Machine-learning estimates, not calculations

Formula	Method	Remark	Work of separation [J/m²]
P3121 GaPO4(0001) on top of R-3m CuInO2(01-12)	ML-r²SCAN+rVV10	-	1.32
P-6m2 TaN(11-20) on top of P6/mmm YCu5(10-10)	ML-r²SCAN+rVV10	-	3.8
Fm-3m Co2FeAl(110) on I-42d CaGeN2(001)	ML-r²SCAN+rVV10	this method failed a lab check: work of separation	2.6
Ru(0001) on a corundum-type Ga2O3(0001) substrate	ML-r²SCAN+rVV10	this method failed a lab check: a work of adhesion's change between two substrates	1.62
I41md NbP(001) on top of Pm-3m MgAu(111)	ML-r²SCAN+rVV10	-	2.97
P4/mmm TaRu(101) on top of I4/mmm VNi3(112)	ML-r²SCAN+rVV10	-	5.1
Ibam Ti6Ge5(110) on Pm-3m NdCd(111)	ML-r²SCAN+rVV10	-	2.56
Ca(001) on Sc-ended ScB2(11−21) (aluminium diboride structure)	ML-r²SCAN+rVV10	this method has passed no lab check, and failed one on pairs that react	1.33
I41md NbAs(001) on top of P21 HfZrO4(001) [ferroelectric hafnia (100)]	ML-r²SCAN+rVV10	this method failed a lab check: work of separation	2.46
CoAl(110) on a Ta-terminated TaB2(0001) substrate	ML-r²SCAN+rVV10	this method has passed no lab check, and failed one on pairs that react	4.95
Fm-3m VN(100) on top of Pm-3n Nb3Te(100)	ML-r²SCAN+rVV10	-	2.54
Cd(0001) on a BeO(11−20) substrate	ML-r²SCAN+rVV10	this method failed a lab check: a work of adhesion's change between two substrates	0.35
Cr(110) on Ta3N5(110) (pseudobrookite structure)	ML-r²SCAN+rVV10	this method failed its lab check	2.67
Pm-3m Pd3Sn(100) on Pnma SrZrO3(010)	ML-r²SCAN+rVV10	this method failed a lab check: work of separation	1.73
Fm-3m YSb(100) on top of Fm-3m NaI(110)	ML-r²SCAN+rVV10	this method failed a lab check: work of separation	0.34
P63/mmc Ti3SiC2(0001) on Fm-3m Ag(111)	ML-r²SCAN+rVV10	-	3.36